# Learned estimates of DFT results for possibly hypothetical materials (not first-principles results)

tetragonal O₄SbSc [P4̄2₁m, No. 113], antimony antisite on the scandium site (Sb(Sc)), in the growth limit that most favours this defect
functional: ML-r2SCAN with HSE06 band edges
remark: further charges may be stable
formation energy with Fermi level in mid gap: -0.82 eV

Cr3Sn7Te18 [Pa-3]
functional: ML-r2SCAN+rVV10
bulk modulus: 32.8 GPa

trigonal Br₆Na₂Po [P3̄1m, No. 162]
functional: ML-r2SCAN+rVV10
electron effective mass: 1.21 electron masses

In₀.₂₅Ga₀.₇₅As–AlP₀.₈₁₂₅Sb₀.₁₈₇₅ heterointerface on GaAs₀.₆₂₅Sb₀.₃₇₅(001)
functional: ML-HSE06 + spin-orbit coupling
remark: this method failed a lab check
hole barrier from the first layer into the second: 0.36 eV

film of BaZrO₃(100) (Pm3̄m) on RbTmSe₂(101̄1) (R3̄m)
functional: ML-r2SCAN+rVV10 with HSE06 band edges
remark: 4f levels left out
valence offset (film less substrate): -1.33 eV

orthorhombic C₃CaHfN₆ [Pmm2, No. 25]
functional: ML-r2SCAN meta-GGA
electron effective mass: 1.29 electron masses

Cr2SiO8 [P-3], (10-10) surface
functional: ML-r2SCAN meta-GGA
surface energy: 0.31 J/m²

orthorhombic Al₂Co₅Fe₂Os₂ [Cmcm, No. 63]
functional: ML-r2SCAN meta-GGA
formation energy: -0.18 eV per atom

tetragonal AlGa₄IrSc [P4/mmm, No. 123]
functional: ML-r2SCAN meta-GGA
plasma frequency: 5.25 eV

(112) tetragonal FeHf surface [P4̄m2, No. 115]
functional: ML-r2SCAN meta-GGA
work function: 3.73 eV

tetragonal MoRh₃Si₈ [P4/mmm, No. 123]
functional: ML-r2SCAN meta-GGA
formation energy: -0.42 eV per atom

Ga₇Te₁₀(011̄2) (R32) with an Al(111) (Fm3̄m) overlayer
functional: ML-r2SCAN+rVV10
remark: this method failed a lab check
work of separation: 0.75 J/m²